A fitted model's guesses for possibly hypothetical materials.

When a (100)-oriented Sn$_3$SeS$_2$ surface (P2$_1$/m, no. 11) (from the bulk band edges) is calculated with ML-HSE06 hybrid DFT, the ionization potential is 4.63 eV.